## Tl2(IO3)3 (space group P-1), (-111) surface
ML-r2SCAN results
surface energy σ: 0.26 J/m2

## β-Al1.25Ga0.75O3/β-Al0.5Ga1.5O3 on β-Al0.25Ga1.75O3(010)
an ML model of a dielectric-dependent hybrid + spin-orbit coupling results
remark: this method failed a lab check
CBM of β-Al0.5Ga1.5O3 relative to β-Al1.25Ga0.75O3: -0.83 eV

## GeC2N6H12F6 (space group C2/m)
ML-r2SCAN+rVV10 results
ΔHf: -1.02 eV atom⁻¹

## hafnium niobium boride (HfNbB2) (space group Amm2), (Hf_B + B_Hf) defect complex, charge: 0
ML-r2SCAN results
site-exchange energy for two neighboring atoms: 6.42 eV

## Os3Sr electrode on a-ZrO2
ML-r2SCAN results
remark: a learned potential made the glass; this method failed a lab check
effective work function (EWF): 3.56 eV

## C18H12MoF6 (space group P-1)
ML-HSE06 results
predicted bandgap: 2.27 eV

## intermetallic Mn5Al2Co5 (space group Fdd2)
ML-r2SCAN results
predicted bandgap: 0.00 eV

## 1L-SnS2 contacted by TaS2
ML-r2SCAN+rVV10 results
unrelaxed work of adhesion: 0.24 J/m2

## bilayer of Ta3Cl8
ML-r2SCAN+rVV10 results
remark: this method failed a lab check
work of separation: 0.234 J/m2

## LuZr4N5 (space group I4/m), (130) surface
ML-r2SCAN results
surface energy σ: 1.60 J/m2

## β-Al0.75In0.25GaO3/β-(Al0.75Ga0.25)2O3 interface on a (−201) β-Al0.25Ga1.75O3 substrate
an ML model of a dielectric-dependent hybrid + spin-orbit coupling results
remark: this method failed a lab check
VBM of β-Al0.75In0.25GaO3 relative to β-Al1.5Ga0.5O3: 0.45 eV

## ordered Sc2Zr0.5Ti2.5 (space group P4/mmm)
ML-r2SCAN results
bulk modulus K: 74 GPa

## potassium magnesium bismuth antimonide (KMg4BiSb2) (space group P4/mmm)
ML-r2SCAN+rVV10 results
mh*: 0.58 m_0

## SrLa2HfSe6 (space group P21/c)
ML-r2SCAN results
predicted bandgap: 1.89 eV

## AgMg(110) in contact with ZrSi(210)
ML-r2SCAN+rVV10 results
remark: this method failed a lab check
work of separation: 1.99 J/m2

## CaGeAs2 (space group I-42d), (102) surface
ML-r2SCAN results
ionisation energy: 4.39 eV